{"formula": "Ba2Zn4Ga5", "sg": "Fmmm, no. 69", "xc": "ML-r2SCAN", "permittivity at 633 nm (ε1)": -8.8}